Machine-learning estimates for materials that may not exist (not calculations)

ML-r2SCAN meta-GGA predicts that orthorhombic Ru$_3$Ge$_2$Ga (space group No. 65) has a smallest principal plasma frequency of 5.90 eV.